Calculated results with some random noise added

approximate HSE06 predicts that O on the As site next to Si replacing an Al atom in cubic AlAs has a defect-pair binding energy for O_As(0) + Si_Al(+1) → O_As–Si_Al(+1) of 0.35 eV.
approximate HSE06 predicts that La on the Al sublattice as a nearest neighbour of the Ca_Al substitutional defect in alpha-Al2O3 (space group R-3c) has a binding energy (positive if they attract) (between neutral defects) of 0.72 eV.
approximate HSE06 gives S on O's site next to a vacancy of Ga in β-Ga2O3 (remark: S_O–v_Ga can rearrange into a lower defect; v_Ga can rearrange into a lower defect) a pair binding energy at total charge -1 of 2.18 eV.
approximate HSE06 gives the 1NN complex of P at a site normally held by Si with the Hf monovacancy in hafnon, HfSiO4 (remark: P_Si–v_Hf can rearrange into a lower defect) a ε(-1/-3) referenced to the valence band edge of 2.01 eV.
approximate HSE06 gives Zn at an In site paired with a Zn atom occupying an In site in bixbyite In2O3 (space group Ia-3) (remark: the host may rearrange around Zn_In–Zn_In(+2); the host may rearrange around Zn_In–Zn_In(+1)) a +2/+1 thermodynamic level (from VBM) of 0.35 eV.
approximate HSE06 gives nitrogen replacing an oxygen atom next to a vacancy on the lanthanum site in rhombohedral perovskite LaAlO3 a position of the +2/+1 level above the VBM of 1.86 eV.
approximate HSE06 gives interstitial Fe diffusion in WSe2 (space group P63/mmc) (bulk 2H, charge 0, unpaired electrons: 2) a migration barrier (within the (0 0 1) plane) of 0.35 eV.
approximate HSE06 predicts that the 1NN complex of the Li_i defect with the N-on-As substitution in zinc-blende GaAs has a pair binding energy at total charge +1 of -0.08 eV.